A fitted model's guesses for known or invented materials (not calculations).

ML-r2SCAN+rVV10 run on ScAuTe2 (P-42m) finished: me* = 0.8 m_0